Estimates, from a fitted model

Columns: ML-estimated coefficient of thermal conductivity [W/m·K]; ML-estimated compression modulus [GPa]
Nd0.04Al0.96N, 18.7 197
RbLu(WO4)2, 2.71 108
AlPSe3, 2.47 29.7
Tb2NdVAs2O12, 4.03 123
KTm(MoO4)2, 2.68 57
LiCeSb2, 3.02 52
Cs3K16BiSe9S2, 0.69 17.6
Ca3Cd3Cr4S12, 1.64 75